Estimated by a model fitted to DFT

At the ML-predicted HSE06 level, Ta_Si–V_Si pair in charge state +4 in 3C-SiC shows a long-range migration barrier of 5.45 eV.